Approximate values from a learned model for known or invented materials:

ML-r2SCAN+rVV10 gives RhLaTe4 (P2/m, #10) a plasma frequency of 2.9 eV.

ML-r²SCAN predicts that Au6Ga3AlCa4 (P-3m1, #164) has a plasma frequency of 4.5 eV.

ML-r²SCAN gives Au9RhPd9Al4Mg (P3m1, #156) a plasma frequency of 5.1 eV.

ML-r²SCAN predicts that NiGaAl18Na2 (P63/mmc, #194) has a plasma frequency of 5.0 eV.

ML-r²SCAN predicts that Ga2Ir2Ca (I4/mmm, #139) has a plasma frequency of 3.4 eV.

ML-r²SCAN predicts that Ag5Cu2Al4 (P2/m, #10) has a plasma frequency of 5.6 eV.

ML-r²SCAN gives Fe2Si (Pm, #6) a plasma frequency of 3.6 eV.

ML-r²SCAN predicts that FeHo2BaS5 (I4/mcm, #140) has a plasma frequency of 0.7 eV.

ML-r²SCAN predicts that PdInZn3AlMg (P-6, #174) has a plasma frequency of 5.8 eV.

ML-r²SCAN gives Y5P (Amm2, #38) a plasma frequency of 1.6 eV.

ML-r²SCAN predicts that Fe4VNb (F-43m, #216) has a plasma frequency of 3.4 eV.

ML-r²SCAN gives InRhCoHf (F-43m, #216) a plasma frequency of 3.5 eV.

ML-r2SCAN, from the Fermi surface gives LiB6 (P6/mmm) a ⟨ω_p⟩ of 4.9 eV.

ML-r2SCAN, from the Fermi surface predicts that In9AcCs2 (P63/mmc, #194) has a ⟨ω_p⟩ of 3.2 eV.

ML-r²SCAN gives Pd2NiCo (P4/mmm, #123) a plasma frequency of 6.7 eV.

ML-r²SCAN predicts that CoMn3V2Si2 (R3m, #160) has a plasma frequency of 1.2 eV.

ML-r²SCAN predicts that Au3AgBa2 (Fmmm, #69) has a plasma frequency of 3.9 eV.

ML-r²SCAN gives La6AgMg (I4/mmm) a plasma frequency of 2.6 eV.

ML-r²SCAN predicts that Tc2ReSi (P4/mmm, #123) has a plasma frequency of 6.2 eV.

ML-r²SCAN gives PtPd2LiB (I4/mmm, #139) a plasma frequency of 3.3 eV.

ML-r²SCAN predicts that Ga4Cu4Nd3 (Immm, #71) has a ħω_p (r²SCAN) of 3.8 eV.

ML-r²SCAN gives Al2Ir5 (C2/c, #15) a plasma frequency of 2.7 eV.

ML-r²SCAN gives In2ZnRh8 (C2/m, #12) a plasma frequency of 3.1 eV.

ML-r²SCAN gives Au7Ga4MnCa8 (Ia-3, #206) a plasma frequency of 2.5 eV.

ML-r²SCAN predicts that Sc2SbNi2 (P4/mbm, #127) has a plasma frequency of 3.8 eV.

ML-r²SCAN predicts that NbSc2N3 (Cmmm, #65) has a plasma frequency of 5.5 eV.

ML-r²SCAN gives La6SiGe2Pt21Rh3 (Amm2) a plasma frequency of 2.8 eV.

ML-r²SCAN gives GaCu2Zn2 (Immm, #71) a plasma frequency of 8.0 eV.

ML-r²SCAN predicts that La9Sc3Si2Pd4 (P-1, #2) has a plasma frequency of 1.5 eV.

ML-r²SCAN predicts that Ru3Pd2ZnScLa6 (I4mm, #107) has a plasma frequency of 3.0 eV.

ML-r²SCAN gives TiCr2Al5 (I4/mmm) a plasma frequency of 2.9 eV.

ML-r²SCAN predicts that Y6Ga3FePd12Pt (P4bm) has a plasma frequency of 3.0 eV.